Estimates, from a fitted model

Columns: ML-estimated modulus of compression [GPa]; ML-estimated melting temperature [K]; ML-estimated maximum zone-centre phonon frequency [cm⁻¹]; ML-estimated room-temperature thermal conductivity [W/mK]
cesium fluoride Cs<sub>4</sub>F<sub>7</sub>, 21 624 384 0.99
monoclinic Cd<sub>6</sub>OSe<sub>5</sub> [C2/m], 61 1300 321 1.77
Ir<sub>0.44</sub>Ru<sub>0.56</sub> intermetallic, 330 2419 232 86
Ag0.9Fe0.1, 100 1044 177 59
CdCuO2, 120 1425 534 6.2
FeSCl7, 11 389 521 1.40
La<sub>6</sub>SnAu<sub>3</sub> intermetallic, 52 1321 138 1.24
chromium iridium oxide Cr<sub>4</sub>Ir<sub>2</sub>O, 240 1884 437 7.4